ML-r2SCAN+rVV10 gives C8H4FBrO2 (P21/c, No. 14) an electron effective mass of 5.9 electron masses.
ML-r2SCAN+rVV10 predicts that amorphous Al0.56Ca0.44O1.28 (remark: a learned potential made the glass) has a Young's modulus of 95 GPa.
ML-r²SCAN predicts that Ge3SbS2 (P3m1, No. 156) has a shear modulus of 17.0 GPa.
ML-PBE0 gives MoLaSrO5 (P2/c, No. 13) a predicted band gap of 2.11 eV.